amorphous B40Co37Ge23 by ML-r2SCAN (remark: a learned potential made the glass; the modulus is about 15% above a fully relaxed glass's) → E 146 GPa